Output of a DFT surrogate (not simulated directly):

| formula | space group | system | functional | ionization potential [eV] |
|---|---|---|---|---|
| Ba3Rh2MoO9 | P63/mmc | (0001) surface, from the bulk band edges | ML-HSE06 | 4.76 |
| tetragonal Rb3MgH5 | I4/mcm | (101) slab, from the bulk band edges | ML-HSE06 | 4.62 |
| NiAs2F8 | P21/c | (001) surface, from the bulk band edges | ML-HSE06 | 8.84 |
| triclinic CaZnP2O7 | P-1 | (1-10) slab, from the bulk band edges | ML-HSE06 | 8.82 |